Estimates, from a fitted model

compound | ML-estimated c-axis length [Å]
CdPbTb (space group P6_3/mmc): 7.67
As2CaS2 (space group I4/mmm): 13.89
GaMnY (space group P4/nmm): 6.14
Al2In2Sr (space group I4/mmm): 12.38
B4DyIr4 (space group I41/acd): 8.49
CeSi2Al2 (space group P-3m1): 6.81
F6IPb7 (space group P-6): 8.03
LaCo1.98As1.5P0.5 (space group I4/mmm): 11.48
GeH3NdO7Te (space group P4_1): 9.18
SrAlO (space group P63/mmc): 9.80
Al8CuO16Zn3 (space group P-4m2): 9.28
SrVCu4As4O17 (space group P4212): 8.90
GdCu10.11Ga1.89 (space group I4/mmm): 7.58
INiO6Sr2 (space group I4/m): 9.63
ZnRhO2 (space group R-3m): 19.27
Ge0.94Si0.06O2 (space group P3_121): 7.23
F6Li2MnNi (space group R-3m): 15.48
Nb4O11Pb (space group R3): 13.59
DyH3CSO7 (space group P4_1): 9.90
CoInSe6Zn3 (space group R-3m): 16.23
BaFeS5YZn (space group P4mm): 9.20
Ca3TiPt2O9 (space group P-3m1): 8.03
EuF6Rb (space group R-3): 9.08
As3PPt5 (space group P6_3/mcm): 5.96